Q: What does ML-DFT-r2SCAN give for Ta₈NiIr₃Pt₉F₂₇ (space group Pmc2₁, no. 26)?
A: The reflectance (450 nm) is 28.1 %.

Q: What does ML-DFT-r2SCAN give for Sc₃InO (space group I4/mmm, no. 139)?
A: The reflectance (450 nm) is 44.5 %.

Task: estimate the ML-DFT-r2SCAN result for SrMg₅Ni₂ (space group Immm, no. 71).
Answer: reflectance (450 nm) 68.2 %

Q: What does ML-DFT-r2SCAN give for LaIrSIn₅ (space group Imm2, no. 44)?
A: The reflectance (450 nm) is 49.4 %.

Task: estimate the ML-r2SCAN+rVV10 result for La₂CuAu₃Bi₄ (space group P4̄m2, no. 115).
Answer: reflectance (450 nm) 55.0 %

Task: estimate the ML-DFT-r2SCAN result for Li3Au4 (space group R-3).
Answer: reflectance (450 nm) 64.4 %

Q: What does ML-DFT-r2SCAN give for Sr₃PdIn (space group C2/m, no. 12)?
A: The reflectance (450 nm) is 47.0 %.

Q: What does ML-DFT-r2SCAN give for Cu₄GaSb (space group Cmcm, no. 63)?
A: The reflectance (450 nm) is 61.5 %.

Q: What does ML-r2SCAN+rVV10 give for AlBiAu₁₀ (space group P1̄, no. 2)?
A: The reflectance (450 nm) is 58.1 %.

Task: estimate the ML-DFT-r2SCAN result for ScTa10NbAlW2 (space group P21/m).
Answer: reflectance (450 nm) 49.3 %

Task: estimate the ML-DFT-r2SCAN result for La₃NiAl₅ (space group P6̄2m, no. 189).
Answer: reflectance (450 nm) 56.7 %

Task: estimate the ML-DFT-r2SCAN result for Nb₂Cr₃Ir (space group Pmc2₁, no. 26).
Answer: reflectance (450 nm) 58.4 %

Q: What does ML-DFT-r2SCAN give for Zr₂PtBa₂ (space group C2/m, no. 12)?
A: The reflectance (450 nm) is 45.7 %.

Q: What does ML-DFT-r2SCAN give for Zr₂PtSi (space group Amm2, no. 38)?
A: The reflectance (450 nm) is 46.3 %.

Task: estimate the ML-DFT-r2SCAN result for Y2NiMg3 (space group Fmmm).
Answer: reflectance (450 nm) 55.5 %

Q: What does ML-DFT-r2SCAN give for NdMn4Cu9Ag12As12 (space group Cc)?
A: The reflectance (450 nm) is 49.4 %.